Estimates, from a fitted model

For each compound: ML-estimated c lattice parameter [angstroms]; ML-estimated highest phonon frequency [cm^-1]; ML-estimated atomic volume Ω [Å³]; ML-estimated characteristic Debye temperature [K]
tetragonal Sr3Er2O5Cl2 [I4/mmm, No. 139]: 20.86, 594, 18.1, 331
tetragonal CoGeHLa [P4/nmm, No. 129]: 7.79, 827, 16.5, 331
MgZrP2 [I-42d]: 11.84, 370, 19.3, 445
YbCl7Au3 [R-3c]: 15.10, 327, 26, 120
hexagonal HoCo3Au2 [P6/mmm, No. 191]: 3.880, 270, 15.8, 273
tetragonal Ti0.213Mn0.639Nb0.238Sn0.91 [P4/mmm, No. 123]: 7.22, 271, 17.9, 329
tetragonal Cu0.98Ga0.1Mn0.93As0.99 [P4/nmm, No. 129]: 6.80, 253, 15.5, 267
hexagonal K3TbGe2O7 [P6_3/mcm, No. 193]: 12.35, 840, 16.6, 358
hexagonal FeH3O3 [P6_3/m, No. 176]: 4.889, 3346, 8.3, 509
tetragonal CeAl0.25Co0.75Ge [I4_1md, No. 109]: 9.51, 314, 20, 279
GeTiRu [P-62m]: 3.418, 313, 14.9, 399
hexagonal Ti4.988Hf0.08Ge2.753Al0.179 [P6_3/mcm, No. 193]: 5.31, 389, 16.2, 452
hexagonal Cs3W2ClO7 [P6_3/mmc, No. 194]: 9.15, 996, 23, 168
tetragonal SrCa3.94Ba0.06Co2C4 [P4/ncc, No. 130]: 7.51, 997, 19.5, 346
Sr3In0.36Co1.64O6 [R-3c]: 19.19, 650, 13.7, 376
tetragonal TlNaSe2 [I4/mcm, No. 140]: 8.72, 218, 26, 157